Surrogate-model predictions

formula  functional  remark  work of separation [J/m2]
Ce(111) on a ZnO(112̄0) substrate  ML-predicted r2SCAN+rVV10  this method failed a lab check: a work of adhesion's change between two substrates  2.37